These calculated values have been blurred a little, so none is exact.

The approximate hybrid DFT (HSE06) number for the binding energy (positive if they attract) (between neutral defects) of a Cd atom occupying a Ga lattice site adjacent to a Mg atom occupying a Ga lattice site in hexagonal GaN is about 0.4 eV.
Our approximate r2SCAN+rVV10 with HSE06 band edges estimate of the hole barrier from the lower sheet into the upper for a bilayer with WSe2 on top of PbBi2Te4 (remark: this method failed a lab check: barrier for holes) is -0.3 eV.
The approximate r2SCAN+rVV10 with HSE06 band edges electron barrier from the lower sheet into the upper for a bilayer with PbFI on top of TiNBr is about 0.8 eV.
The predicted binding energy (positive if they attract) (C_N(0) + v_N(+1) → C_N–v_N(+1)) for C on N's site next to a vacancy of N in h-BN (P63/mmc), using approximate hybrid DFT (HSE06), is 0.35 eV.
Our approximate r2SCAN (Ansatz, on a learned potential's structure, coarse mesh) estimate of the segregation energy per defect for the Rh Σ27(115) GB with B segregated to interstitial position 1 is about -1.6 eV.
With approximate r2SCAN+rVV10 with HSE06 band edges, the conduction offset (film less substrate) for Fm-3m AgBr(111) on P-3m1 Pd3P2S8(0001) is about 0.24 eV.
In the approximate DFT (r2SCAN) description of B replacing Ge or Si at the interface between Si0.5Ge0.5 and the Si(110) substrate (1.19×10¹⁴ atoms/cm²) (remark: the alloy is an ordered stand-in), the energy relative to the main interface site (in place of Si, in the first atomic layer of Si) is about 0.04 eV.
For reference, the approximate LDA (Quantum ESPRESSO, on a learned potential's structure) segregation energy per defect for the Ru (21-30) GB + S interstitial (site #1) is -2.38 eV.
Here the binding energy (positive if they attract) (Mg_Zn(0) + v_Zn(-2) → Mg_Zn–v_Zn(-2)) for Mg on Zn's site next to a vacancy of Zn in InGaZnO4 (P2/m, an ordered alloy) is given by approximate DFT (r2SCAN) as 0.07 eV.
For C on O's site next to Si on Ga's site in beta-Ga2O3 (C2/m), we find the approximate DFT (r2SCAN) binding energy (positive if they attract) (C_O(-1) + Si_Ga(+1) → C_O–Si_Ga(0)) to be 0.50 eV.
The approximate DFT (r2SCAN) functional places the migration barrier (in all three dimensions) for B migration by the vacancy mechanism in In2O3 (Ia-3, bixbyite, on In's site, paired with a vacancy of In, charge -3) at 2.1 eV.
For the hole barrier of Hf/InAs (110) (remark: this method failed a lab check: a barrier's change between two contacts on one III–V crystal; this method failed a lab check: a barrier's change between two nitrides or other such compounds on Si or Ge), approximate r2SCAN with HSE06 band edges yields about 0.78 eV.
The predicted binding energy (positive if they attract) (Sb_Si(+1) + v_Ge(-1) → Sb_Si–v_Ge(0)) for a Sb atom occupying a Si lattice site adjacent to a vacant Ge site in zinc-blende SiGe (F-43m, no. 216, ordered arrangement of the alloy atoms) (remark: Sb_Si–v_Ge(0) can rearrange into a lower defect; Sb_Si–v_Ge can rearrange into a lower defect; v_Ge(-1) can rearrange into a lower defect), using approximate hybrid DFT (HSE06), is about 1.2 eV.
The approximate hybrid DFT (HSE06) value of the valence band offset (Si0.5Ge0.5 less Si) for the heterojunction formed by Si0.5Ge0.5 on (110)-oriented Si (remark: the alloy is an ordered stand-in) is about 0.30 eV.
